# A fitted model's guesses (not calculations)

ML-r²SCAN with HSE06 band edges gives I on Rh's site in ZnRhF6 [P-31c] (in the growth that favours it most) (remark: further charges may be stable) a formation energy with the Fermi level at midgap of 1.3 eV.